Surrogate-model predictions

Crystal	Symmetry	System	Theory	Result
zincite (ZnO)	-	Al–N complex (AlZn–NO)	ML-estimated HSE06 hybrid DFT	association energy (energy cost of separating the pair) for p-type limit, E_F = E_v -1.44 eV
sapphire (Al2O3)	-	N–Ta complex (NO–TaAl)	surrogate HSE06 hybrid DFT	association energy (energy cost of separating the pair) for N_O[−] + Ta_Al[2−] → (N_O-Ta_Al)[3−] -0.51 eV
CuAu-I ordered InGaAs2	P-4m2	Cl on As's site next to Ti on Ga's site, an ordered alloy	estimated HSE06 hybrid DFT	association energy (energy cost of separating the pair) for p-type limit, E_F = E_v -0.51 eV
diamond-cubic Ge	-	In–Si complex (InGe–SiGe)	ML-predicted HSE06 hybrid DFT	association energy (energy cost of separating the pair) for In_Ge[−] + Si_Ge[0] → (In_Ge-Si_Ge)[−] 0 eV
beta-Ga2O3	-	C–Ga complex (C_i–Ga_i)	ML-predicted HSE06 hybrid DFT	association energy (energy cost of separating the pair) for C_i[0] + Ga_i[3+] → (C_i-Ga_i)[3+] 0.84 eV
diamond cubic Si	Fd-3m	interstitial Na next to interstitial vanadium (V, which isn't a vacancy)	estimated HSE06 hybrid DFT	association energy (energy cost of separating the pair) for Na_i[+] + vanadium_i[+] → (Na_i-vanadium_i)[2+] -0.06 eV
2H-AlN	-	In–S complex (InAl–SN)	ML-estimated HSE06 hybrid DFT	association energy (energy cost of separating the pair) for In_Al[0] + S_N[0] + e⁻ → (In_Al-S_N)[−] 0.3 eV
cubic Sc2O3	-	F–I complex (FO–IO)	ML-HSE06 hybrid DFT	association energy (energy cost of separating the pair) for F_O[+] + I_O[−] → (F_O-I_O)[0] 0.98 eV
hexagonal La2O3	-	Cu–Na complex (Cu_i–Na_i)	ML-HSE06 hybrid DFT	association energy (energy cost of separating the pair) for neutral defects 1.24 eV
hafnon (HfSiO4)	-	In–Mn complex (InHf–MnSi)	ML-HSE06 hybrid DFT	association energy (energy cost of separating the pair) for In_Hf[−] + Mn_Si[3+] → (In_Hf-Mn_Si)[2+] 1.17 eV
monoclinic HfZrO4	Pc	Mn–K complex (Mn_Zr–K_i), an ordered alloy	ML-HSE06 hybrid DFT	association energy (energy cost of separating the pair) for Mn_Zr[3−] + K_i[0] → (Mn_Zr-K_i)[3−] 1.15 eV
low quartz (SiO2)	-	Sn–Te complex (SnSi–TeO)	ML-estimated HSE06 hybrid DFT	association energy (energy cost of separating the pair) for Sn_Si[−] + Te_O[−] → (Sn_Si-Te_O)[2−] 0.96 eV
ferroelectric orthorhombic HfO2	-	S–Mn complex (S_O–Mn_i)	ML-HSE06 hybrid DFT	association energy (energy cost of separating the pair) for S_O[4+] + Mn_i[4+] → (S_O-Mn_i)[8+] -2.32 eV
rutile TiO2	P42/mnm	Ag on Ti's site next to Mg on Ti's site	ML-HSE06 hybrid DFT	association energy (energy cost of separating the pair) for Ag_Ti[0] + Mg_Ti[0] → (Ag_Ti-Mg_Ti)[0] 0.57 eV
monoclinic ZrO2	P21/c	Cl on O's site next to interstitial Ni	ML-HSE06 hybrid DFT	association energy (energy cost of separating the pair) for Cl_O[0] + Ni_i[−] → (Cl_O-Ni_i)[−] 0.78 eV
cuprite (Cu2O)	-	Al–Ga complex (AlCu–GaCu)	ML-estimated HSE06 hybrid DFT	association energy (energy cost of separating the pair) for neutral defects 0.06 eV
zinc-blende AlAs	F-43m	Na on Al's site next to P on Al's site	estimated HSE06 hybrid DFT	association energy (energy cost of separating the pair) for Na_Al[2−] + P_Al[0] → (Na_Al-P_Al)[2−] 0.4 eV
zinc blende InP	F-43m	I–Be complex (I_P–Be_i)	ML-predicted HSE06 hybrid DFT	association energy (energy cost of separating the pair) for p-type limit, E_F = E_v -1.41 eV
zinc blende CdTe	F-43m	Zr–Cr complex (Zr_Cd–Cr_i)	ML-predicted HSE06 hybrid DFT	association energy (energy cost of separating the pair) for n-type limit, E_F = E_c 0.24 eV
2H-MoS2	-	Ga–Ge complex (GaMo–GeMo)	ML-HSE06 hybrid DFT	association energy (energy cost of separating the pair) for Ga_Mo[−] + Ge_Mo[0] → (Ga_Mo-Ge_Mo)[−] 0.21 eV
zinc blende GaP	F-43m	Sr–O complex (Sr_Ga–O_i)	surrogate HSE06 hybrid DFT	association energy (energy cost of separating the pair) for neutral defects 0.46 eV
sinoite (Si2N2O)	-	Be–Ga complex (BeSi–GaSi)	ML-estimated HSE06 hybrid DFT	association energy (energy cost of separating the pair) for Be_Si[−] + Ga_Si[−] → (Be_Si-Ga_Si)[2−] -0.23 eV
ZnTe	F-43m	Si on Zn's site next to interstitial F	estimated HSE06 hybrid DFT	association energy (energy cost of separating the pair) for Si_Zn[0] + F_i[−] → (Si_Zn-F_i)[−] 0.36 eV
4H-SiC	P63mc	Lu–P complex (LuSi–PSi)	ML-predicted HSE06 hybrid DFT	association energy (energy cost of separating the pair) for Lu_Si[−] + P_Si[+] → (Lu_Si-P_Si)[0] 0.6 eV
cubic BN	F-43m	Sn–Cu complex (Sn_B–Cu_i)	ML-predicted HSE06 hybrid DFT	association energy (energy cost of separating the pair) for Sn_B[+] + Cu_i[2+] → (Sn_B-Cu_i)[3+] -1.54 eV
sphalerite (ZnS)	-	Hf–F complex (Hf_Zn–F_i)	ML-HSE06 hybrid DFT	association energy (energy cost of separating the pair) for Hf_Zn[2+] + F_i[−] → (Hf_Zn-F_i)[+] 1.23 eV
wurtzite GaN	P63mc	Y–Cr complex (Y_Ga–Cr_i)	estimated HSE06 hybrid DFT	association energy (energy cost of separating the pair) for n-type limit, E_F = E_c 0.32 eV
2H-WSe2	-	Li–S complex (LiW–SSe)	estimated HSE06 hybrid DFT	association energy (energy cost of separating the pair) for Li_W[4−] + S_Se[0] → (Li_W-S_Se)[4−] 0.14 eV
ZB GaAs	-	Se–Mn complex (Se_As–Mn_i)	surrogate HSE06 hybrid DFT	association energy (energy cost of separating the pair) for Se_As[+] + Mn_i[0] + e⁻ → (Se_As-Mn_i)[0] 0.2 eV
bixbyite In2O3	-	Be–vacancy complex (BeIn–VO)	surrogate HSE06 hybrid DFT	association energy (energy cost of separating the pair) for Be_In[−] + V_O[2+] → (Be_In-V_O)[+] 1.74 eV
beta-Si3N4	P63/m	Li on Si's site next to interstitial Li	ML-estimated HSE06 hybrid DFT	association energy (energy cost of separating the pair) for Li_Si[−] + Li_i[+] → (Li_Si-Li_i)[0] 1.66 eV
cubic MgO	Fm-3m	vacancy–Ni complex (V_O–Ni_i)	ML-HSE06 hybrid DFT	association energy (energy cost of separating the pair) for V_O[0] + Ni_i[+] → (V_O-Ni_i)[+] 1.27 eV